Calculated results with some random noise added

baddeleyite (ZrO2), Ge occupying one Zr site in the first coordination shell of Ti on the Zr sublattice; approximate HSE06; complex binding energy for total charge -3: -0.04 eV
α-Al2O3, first-neighbour pair formed by Cu at an interstitial site and C occupying one O site; approximate HSE06 (remark: a level of C_O–Cu_i may be missing); binding energy when E_F lies at mid-gap: 2.11 eV
diamond cubic Si in Fd-3m, In on Si's site next to interstitial C; approximate HSE06; fixed-charge binding energy for In_Si(-1) + C_i(0) → In_Si–C_i(-1): 0.7 eV
diamond-cubic Ge in Fd-3m, complex of S occupying one Ge site and Al substituting for Ge at nearest-neighbour separation; approximate HSE06; binding energy (positive if they attract) (Al_Ge(-1) + S_Ge(0) → Al_Ge–S_Ge(-1)): 0.42 eV